Estimated by a model fitted to DFT

Calculations on Fd-3m YIr2(100) on P63/mmc Ti2GaN(0001) with ML-r2SCAN+rVV10 yield a work of separation of 4.9 J/m².
Calculations on cubic Ir (100)/cubic AlP (110) with ML-r2SCAN+rVV10 (remark: this method failed a lab check: work of separation) yield a work of separation of 4 J/m².
Calculations on hexagonal AlN (10-10)/trigonal MgCl2 (0001) with ML-r2SCAN+rVV10 yield a work of separation of 0.3 J/m².
Calculations on Pd(001) on SnO(001) (litharge structure) with ML-r2SCAN+rVV10 (remark: this method failed a lab check: a work of adhesion's change between two substrates) yield a work of separation of 2.3 J/m².